Estimates, from a fitted model

Columns: ML-estimated thermal conductivity k [W/(cm K)]; ML-estimated highest optical phonon frequency [meV]; ML-estimated formation enthalpy per atom [eV per atom]; ML-estimated bulk modulus K [GPa]; ML-estimated Debye characteristic temperature [K]
KErIBr<sub>3</sub> | 0.0067 24.2 -2.0 13.7 130
Sr<sub>2</sub>BiP<sub>2</sub> | 0.0424 43.4 -1.0 45.2 230
B<sub>0.08</sub>Y<sub>0.92</sub>F<sub>3</sub> (Pnma, #62) | 0.0327 80.0 -4.4 97 430
Cd<sub>3</sub>SeBr<sub>4</sub> | 0.0087 24.1 -1.0 25.4 150
K2O3 | 0.0170 115 -1.1 30.9 280
AlInSe<sub>3</sub> (Cc, #9) | 0.0096 50.4 -0.9 34.5 210
CsCrTe2 | 0.0124 27.4 -0.75 31.0 180
Rb<sub>3</sub>Bi<sub>2</sub>I<sub>6</sub>Cl<sub>3</sub> | 0.00236 26.8 -1.1 13.6 120
Ba<sub>2</sub>Cr<sub>3</sub>Co<sub>2</sub>Se<sub>3</sub>F<sub>11</sub> | 0.0137 67.1 -2.6 51 280
SbAgO<sub>2</sub> | 0.0134 79.4 -1.0 41.8 210
LuFe<sub>3</sub>SiO<sub>7</sub> | 0.0308 119 -2.5 149 440
Ba<sub>3</sub>Cr<sub>2</sub>O<sub>6</sub> | 0.0201 77.2 -2.8 107 350
Zr3Te3InCuS2 | 0.0168 40.7 -1.1 66 240
Zr<sub>0.6</sub>Y<sub>0.4</sub>O<sub>1.926</sub> | 0.0257 97.6 -3.8 165 580
Ca<sub>4</sub>Yb<sub>0.06</sub>Tb<sub>0.94</sub>Sb<sub>3</sub>O<sub>10</sub> | 0.0179 90.9 -2.7 65 340
TaRuP | 0.085 50.5 -0.8 251 390
YPdAs | 0.0238 25.8 -1.3 108 280
AsF3 | 0.0129 85.1 -2.2 9.1 190
Cu<sub>2</sub>ZrSi<sub>4</sub>Se<sub>12</sub> (P-1, #2) | 0.0145 62.4 -0.64 29.6 210
YScS<sub>3</sub> | 0.0184 44.4 -2.3 78 350
CsAg<sub>5</sub>S<sub>3</sub> | 0.00228 35.6 -0.39 39.2 160
ZnSnP<sub>0.29</sub>As<sub>1.71</sub> | 0.0248 40.8 -0.25 63 290
Ho<sub>2</sub>Ni<sub>2</sub>O<sub>5</sub> | 0.0338 82.2 -2.7 166 410
Ti<sub>0.25</sub>Ge<sub>0.75</sub>O<sub>2</sub> | 0.076 109 -2.3 207 710